At the ML-r²SCAN level, the (10-13) facet of CaNi4Cu (space group P-6m2) shows an E_surf of 1.76 J m⁻².
At the ML-RPBE level, the (10-14) facet of Ni4IrPt7Au4 (space group R-3m) shows an O adsorption energy (RPBE) of 0.72 eV.
According to ML-r²SCAN+rVV10 with HSE06 band edges, Ag(111) on Sb2O3(100) (valentinite structure) has an n-type Schottky barrier height of 1.05 eV.
At the ML-HSE level, the (011) facet of NaTl3Sb4S8 (space group Cmcm) (from the bulk band edges) shows a valence band maximum below the vacuum level of 5.15 eV.
According to ML-r²SCAN, C7H7NO6Zn (space group C2/c) has a hole effective mass of 5.9 m_e.
According to ML-r²SCAN+rVV10 with HSE06 band edges, Pd(111) on top of GaN(10−10) (wurtzite structure) has an n-type Schottky barrier height of 1.77 eV.
At the ML-r²SCAN+rVV10 with HSE06 band edges level, ScNiSb(110) contacted by Ti(10-11) (remark: this method failed a lab check) shows an n-type Schottky barrier height of 0.22 eV.
At the ML-r²SCAN+rVV10 level, ZrRh3(111) grown on TiS3(001) (remark: this method failed a lab check) shows a work of separation (WoS) of 2.37 J m⁻².
According to ML-r²SCAN+rVV10 with HSE06 band edges, CaO(100) contacted by Ca(111), coincidence cell 2 (remark: this method failed a lab check) has an n-type Schottky barrier height of 1.01 eV.
At the ML-r²SCAN+U level, CrCu3Ge3Pb2ClO13 (space group P-1) (remark: without LO-TO splitting) shows a highest optical phonon frequency at Γ of 865 cm-1.
According to ML-HSE, CaSi2O5 (space group Pbam) has an E_form of -2.96 eV atom⁻¹.
According to ML-r²SCAN with HSE06's shift, non-crystalline Si25.5Na12.4B2O60.2 (remark: a learned potential made the glass; this method failed a lab check) has a predicted optical band gap Eg from the Tauc plot of 6.06 eV.